- GaB3O6 (Ibam): ML-r2SCAN shifted to the HSE06 gap static index of refraction (electronic only) 1.61
- Sr3GaN3 (P21/c): ML-r2SCAN shifted to the HSE06 gap static index of refraction (electronic only) 2.37